Fr2As2P in I-4, no. 82 | ML-HSE06 | estimated band gap 1.30 eV